Calculated results with some random noise added

crystal, case, method, remark, result
monoclinic HfO2, one N atom in an interstitial position with S on the O sublattice as its nearest neighbour, approximate HSE06, S_O–N_i(+8) may not be converged; S_O–N_i can rearrange into a lower defect; the host may rearrange around S_O(+6); S_O(+6) may not be converged; N_i can rearrange into a lower defect; a level of S_O–N_i may be missing, binding energy (attraction positive) for S_O(+6) + N_i(+2) → S_O–N_i(+8) -2.44 eV
θ-Al2O3, nearest-neighbour pair of N on the O sublattice and the Mg_Al substitutional defect, approximate HSE06, Mg_Al–N_O(+3) has rearranged away from the named sites; the host may rearrange around Mg_Al–N_O(+3), equilibrium binding energy at the valence band's top 1.38 eV